Rough figures, taken from calculations and perturbed at random.

For a WTe₂/ZrS₂ van der Waals heterostructure (remark: unreliable, as it has next to no gap; this method failed a lab check: barrier for holes), the approximate r2SCAN+rVV10 with HSE06 band edges valence band offset (ZrS₂ relative to WTe₂) is -2.22 eV.
Next is Cu_i at the AlAs/GaAs(001) heterointerface (impurity sheet density 0.78×10¹⁴ cm⁻²), where approximate DFT-r2SCAN puts the interfacial segregation energy relative to bulk AlAs at about -0.03 eV.
According to approximate DFT-HSE06, the E_bind (> 0 is attractive) for neutral pair from neutral constituents for the As_{Si}–B_{Si} center in silicon equals 1.44 eV.
For vanadium diffusing interstitially in scandium(III) oxide (Ia3̄, bixbyite, charge state +2, unpaired electrons: 3), the 3D migration barrier expected from approximate DFT-r2SCAN is 2.28 eV.
If approximate r2SCAN+rVV10 with HSE06 band edges is used for P4/mmm TiAlN2(001) [rock salt (100)] on I4/mmm Ba2ZrO4(001) (remark: this method failed a lab check: a barrier's change between two metals on one substrate), the resulting p-type Schottky barrier is about 4.6 eV.
Q: What is the approximate DFT-r2SCAN vacancy formation energy E_f for Si migration by the vacancy mechanism in Au (Fm-3m, fcc, on Au's site, paired with a vacancy of Au)? A: 0.3 eV.
For S migration by the vacancy mechanism in InP (F-43m, zinc-blende, on P's site, paired with a vacancy of P, charge 0), the 3D migration barrier expected from approximate DFT-r2SCAN is 1.88 eV.
Approximate DFT-HSE06 predicts the E_bind (> 0 is attractive) for neutral pair from neutral constituents for the In_{Si}–S_{Si} center in silicon to be about 2.26 eV.
Approximate DFT-r2SCAN average segregation energy per defect for a Σ27(552) grain boundary in Mo, second form, with its roomy atom taken out: -0.8 eV.
Method: approximate r2SCAN+rVV10 with HSE06 band edges; property: valence band offset (HfSe₂ relative to Mo₀.₇₅W₀.₂₅S₂); structure: a MoₓW₁₋ₓS₂ (x = 0.75)/HfSe₂ van der Waals heterostructure (remark: this method failed a lab check: barrier for holes); value: 0.63 eV.
